Machine-learning estimates, not calculations

formula	space group	system	theory	result
ZnO	-	-1 state of In_Zn with a neighbouring V_Zn, wurtzite	ML-predicted r2SCAN	kinetic barrier to long-range diffusion 1.2 eV
YOF	R-3m	interstitial Sn in charge state +4, rhombohedral	estimated r2SCAN	energy barrier for diffusion (excluding formation) 2.69 eV
CdTe	F-43m	Cd-site Be with an adjacent Cd vacancy in charge state -2, zinc-blende	surrogate r2SCAN	migration barrier 1.58 eV
SiC	F-43m	substitutional Sn on the C sublattice diffusing with a C vacancy in the +1 charge state, 3C	ML-r2SCAN	migration barrier 7 eV
Ge	Fd-3m	diffusing Mo interstitials in charge state +2, diamond-cubic	estimated r2SCAN	energy barrier for diffusion (excluding formation) 1.05 eV
Si3N4	-	mobile interstitial Y, q = +3, β-phase	ML-r2SCAN	diffusion barrier 0.29 eV
rhombohedral LaAlO3	-	+3 state of interstitially diffusing Cl	ML-predicted r2SCAN	migration enthalpy 1.78 eV
AlAs	F-43m	Ge_i carrying total charge +2, zinc-blende	ML-estimated r2SCAN	migration enthalpy 1.47 eV
TiO2	-	diffusing Ga interstitials in charge state +1, rutile	ML-estimated r2SCAN	migration barrier 0.87 eV
HfO2	P21/c	interstitial palladium diffusion, monoclinic, charge 0	ML-HSE06	migration enthalpy 2.35 eV
InP	F-43m	migration of interstitial Ge, zinc-blende, charge 0	estimated r2SCAN	rate-limiting migration barrier 0.85 eV
zircon, ZrSiO4	-	Sb interstitial [+5]	surrogate r2SCAN	migration barrier 1.83 eV
ZrO2	P42/nmc	migration of interstitial Ru, tetragonal, charge 0	ML-estimated HSE06	migration enthalpy 1.85 eV
GeO2	-	As on interstitial sites in the +1 charge state, α-quartz	ML-predicted HSE06	long-range migration barrier 0.84 eV
Al2O3	C2/m	interstitially diffusing Co in charge state +1, θ-phase	ML-predicted r2SCAN	migration barrier 0.28 eV
GaSb	-	Mn in interstitial configuration [+2], zinc-blende	ML-r2SCAN	migration barrier 0.6 eV
ZnTe	F-43m	Ge interstitial, q = +1, zinc-blende	ML-estimated r2SCAN	migration energy 0.65 eV
bulk hexagonal BN	-	Co atom at an interstitial site in the +1 charge state	estimated HSE06	kinetic barrier to long-range diffusion 0.21 eV
ZnS	F-43m	Hf_Zn + V_Zn complex [-2], zinc-blende	ML-estimated r2SCAN	migration barrier 1.62 eV
C	Fd-3m	+3 state of Fe in interstitial configuration, diamond-cubic	ML-r2SCAN	rate-limiting migration barrier 1.9 eV
Si	Fd-3m	migration of interstitial Au, diamond-cubic, charge 0	ML-HSE06	migration barrier 0.36 eV
garnet YAG	-	vanadium interstitial migration, charge state +3	ML-predicted r2SCAN	migration barrier 1.16 eV